Machine-learning estimates, not calculations

Formula	Method	Work of separation [J/m^2]
fcc Cu(110) on an orthorhombic W$_{2}$C(010) substrate	surrogate r2SCAN+rVV10	3.73